# A fitted model's guesses for materials that may not exist (not simulated directly)

Sn(100) deposited on YF₃(010) (β-YF3 type); ML-r2SCAN+rVV10 with HSE06 band edges; φ_Bn 3.74 eV